This document contains no calculations or measurements, only machine-learned estimates of what each named method would give. Some random noise has been added.

As for CuAu(101) bonded to C49-type TiSi2(010) with a sheet density of 8.8e14 Ti atoms per cm² in between (remark: this method has passed no lab check, and failed one on pairs that react), the relaxed separation work (lower of the values for leaving the impurity on the film or on the substrate) with ML-r2SCAN+rVV10 comes out at 3.7 J/m2.
Based on ML-r2SCAN+rVV10, the relaxed separation work (lower of the values for leaving the impurity on the film or on the substrate) for Pt(111) deposited over 0.41 ML of C on rutile-type SnO2(101) (remark: this method failed a lab check: a work of adhesion's change between two substrates) is estimated at about 1.8 J/m².
The ML-r2SCAN+rVV10 prediction for the work of adhesion (energy per area to part the interface into relaxed surfaces, leaving the impurity where the energy is lower) of the Na(110)/Sn-ended 211 MAX-type Zr2SnC(0001) interface with O impurities at 5.6e14 cm⁻² (remark: this method has passed no lab check, and failed one on pairs that react) is 1.11 J/m2.
Within ML-r2SCAN, the interfacial work of separation for Ir(001) on ZrSiO4(100) (zircon structure) with 1.0e15 atoms/cm² of F trapped beneath the film (remark: not checked against measurements) comes to 0.65 J/m².
Entry for Al(001) on B-ended aluminium diboride-type AlB2(0001) with 10.7 Ti atoms per square nanometre between them (remark: this method has passed no lab check, and failed one on pairs that react): ML-r2SCAN+rVV10 work of separation = 3.96 J/m².
Here the film-substrate work of separation (including relaxation, with the impurity remaining on the surface where it is more stable) for the Au(111)/Nb-ended NbB2(0001) (aluminium diboride structure) junction incorporating an amount of F equivalent to 0.62 ML (remark: this method has passed no lab check, and failed one on pairs that react) is given by ML-r2SCAN+rVV10 as 1.12 J/m².
For MoB2(01-12) (rhombohedral MoB2 structure) covered first with an amount of Zr equivalent to 1.25 ML and then with Tl(0001) (remark: not checked against measurements), the ML-r2SCAN relaxed film-substrate work of separation is about 1.8 J/m².
Turning to the In(101)/C40-type NbSi2(0001) interface with 8.8e14 N atoms per square centimetre (remark: not checked against measurements), the ML-r2SCAN relaxed separation work amounts to about 0.5 J/m².
Question: For Co2Si-type Ni2Si(210) coated with Os(0001), with O impurities at 1.1e15 cm⁻² at the boundary (remark: not checked against measurements), what is the relaxed work of separation in ML-r2SCAN? Answer: about 1.0 J/m2.
Based on ML-r2SCAN, the interfacial work of separation (both surfaces relaxed, impurity retained by the one that binds it more strongly) for the Ce(111)/TiSi2(111) (C54 structure) junction incorporating 4.5e14 C atoms per square centimetre (remark: not checked against measurements) is estimated at 2.2 J/m2.
Within ML-r2SCAN, the relaxed work of separation for a film of V(110) on LaInO3(100) (orthorhombic perovskite structure) with 1/2 ML of B at the interface (remark: not checked against measurements) comes to 2.1 J/m².
ML-r2SCAN+rVV10 puts the relaxed separation work for the Nb(110)/rock salt-type MgO(001) stack with a sheet density of 9.9e14 O atoms per cm² between the layers (remark: this method failed a lab check: a work of adhesion's change between two substrates) at about 0.8 J/m².
For the separation energy per unit area (after relaxation, impurity kept on the side that minimizes the energy) for Sr(111) in contact with N-ended ε-Fe2N-type Ta2N(-12-11) across an interface containing 4.9e14 atoms/cm² of S (remark: this method has passed no lab check, and failed one on pairs that react), the ML-r2SCAN+rVV10 value is 1.2 J/m².
